Machine-learning estimates, not calculations

Mo(110)/RuB$_2$(210) by ML-r2SCAN+rVV10 (remark: this method has passed no lab check, and failed one on pairs that react) → work of interfacial separation per unit area 4.55 J/m^2
P2$_1$/c MoO$_2$(010)/Fm$\bar{3}$m Fe$_3$Al(100) junction by ML-r2SCAN+rVV10 → interface separation energy 2.89 J/m^2
P$\bar{6}$m2 ZrTe(10$\bar{1}$0)/I4$_1$/a CaMoO$_4$(101) junction by ML-r2SCAN+rVV10 (remark: this method failed a lab check: work of separation) → interface separation energy 0.34 J/m^2
Im-3m Ra(110) on Fm-3m NiSi2(111) by ML-r2SCAN+rVV10 → interface separation energy 1.59 J/m^2
P63/mmc WB2(10-12) on Cmmm BiTi8O7(010) by ML-r2SCAN+rVV10 → interface separation energy 2.49 J/m^2
Fd$\bar{3}$m Ti$_2$C(100)/F$\bar{4}$3m InP(100) junction by ML-r2SCAN+rVV10 (remark: this method failed a lab check: work of separation) → interface separation energy 3.08 J/m^2
Fm$\bar{3}$m Al(100)/R$\bar{3}$m Bi$_4$Se$_3$(0001) junction by ML-r2SCAN+rVV10 → interface separation energy 0.62 J/m^2
P6$_3$/mmc Co(10$\bar{1}$0)/P2$_1$/c Ba$_2$Bi$_2$O$_5$(100) junction by ML-r2SCAN+rVV10 (remark: this method failed a lab check: work of separation) → interface separation energy 1.44 J/m^2
Fm-3m CaO(100) on Fm-3m Rb2O(100) by ML-r2SCAN+rVV10 → interface separation energy 0.25 J/m^2
P4/mmm Sr$_2$Nb$_5$O$_9$(001)/Pnma Ca$_2$Si(100) junction by ML-r2SCAN+rVV10 (remark: this method failed a lab check: work of separation) → interface separation energy 1.82 J/m^2
C2/m NbSb$_2$(001)/P$\bar{3}$m1 Ba$_3$MgNb$_2$O$_9$(11$\bar{2}$0) junction by ML-r2SCAN+rVV10 (remark: this method failed a lab check: work of separation) → interface separation energy 1.6 J/m^2
R$\bar{3}$m PdCoO$_2$(0001)/C2/c Ta$_2$O$_5$(100) junction by ML-r2SCAN+rVV10 (remark: this method failed a lab check: work of separation) → interface separation energy 2.23 J/m^2